Learned estimates of DFT results (not first-principles results):

When Fe2Ru2IrPtZn2 [P-4m2] is calculated with ML-r2SCAN, the enthalpy of formation is -0.2 eV atom⁻¹. When Ca2Zn4In3Ga [P-4m2] is calculated with ML-r2SCAN, the plasma frequency is 6.0 eV.